ML estimates for known or invented materials:

We ran ML-r²SCAN on a neutral C vacancy in Th2CoC in P63/mmc (C-rich) and found that its formation energy E_f is 1.40 eV.
We ran ML-r²SCAN on a neutral V_Pt center in Y₆PtTe₂ in P6̄2m (at the Pt-rich extreme) and found that its formation energy E_f is 3.35 eV.
We ran ML-r²SCAN on a neutral V_Ag center in MgAgGe in P4/nmm (at the Ag-rich extreme) and found that its formation energy E_f is 0.60 eV.
We ran ML-r²SCAN on a neutral V_Li center in Li₃Ga₃Te₂S₄ in I4̄2d (at the Li-rich extreme) and found that its formation energy E_f is 3.29 eV.
When a neutral Rh vacancy in YRhAl2 in Cmcm (Rh-rich) is calculated with ML-r²SCAN, the formation energy E_f is 3.10 eV.
We ran ML-r²SCAN on a neutral V_C center in W₂AlC in P6₃/mmc (at the C-rich extreme) and found that its formation energy E_f is -0.08 eV.
When a neutral V_O center in aluminum metaphosphate (AlP₃O₉) in P2₁/c (at the O-rich extreme) is calculated with ML-r²SCAN, the formation energy E_f is 4.10 eV.
When a neutral V_P center in Hf₂P in I4/mcm (at the P-rich extreme) is calculated with ML-r²SCAN, the formation energy E_f is 4.05 eV.
When a neutral Sc vacancy in Sc8SiTe3Se3 in R-3m (Sc-rich) is calculated with ML-r²SCAN+rVV10, the formation energy E_f is 0.89 eV.
We ran ML-r²SCAN on a neutral Vac_In center in V₄InC₃ in P6₃/mmc (at the In-rich extreme) and found that its formation energy E_f is 1.47 eV.
When a neutral Vac_Sr center in Sr₂VO₄Cl in Pbcm (at the Sr-rich extreme) is calculated with ML-r²SCAN, the formation energy E_f is 10.73 eV.
When a neutral V_F center in Li₂FeF₅ in C2/c (at the F-rich extreme) is calculated with ML-r²SCAN+U, the formation energy E_f is 3.97 eV.